Estimates, from a fitted model

For each compound: ML-estimated melting point T_m [kelvin]; ML-estimated formation enthalpy per atom [eV per atom]
Mn₄O₆Si (Cc) 1700 -2.37
Ag2Ti 1300 -0.03
Mn₃BrPt₈ (P6₃/mmc) 1600 -0.41
CeN₃ 1300 -0.68
TeN₂ 560 0.69
K₃PrBr₆ 910 -2.13
ZrRe 2700 -0.33
Lu₂₆Ru₈Al₉ 1400 -0.49